Estimated by a model fitted to DFT

monoclinic HfO2, nearest-neighbor pair of a Co_i interstitial and substitutional N on the O sublattice
functional: ML-HSE06
remark: shallow levels aren't counted
transition level above valence band (+1/0): 3.17 eV